Machine-learning estimates, not calculations

estimated HSE06 run on wurtzite GaN (No. 186), silicon–vacancy complex (SiGa–VN) finished: complex binding energy for Si(Ga)^• + V(N)′ -> (Si(Ga)-V(N))^× (energy cost of separating the pair) = 0.29 eV
ML-predicted HSE06 run on orthorhombic HfO2 (No. 29), lutetium–phosphorus complex (LuHf–PO) (remark: shallow levels aren't counted) finished: (2-/0) defect level above the top of the valence band = 2.89 eV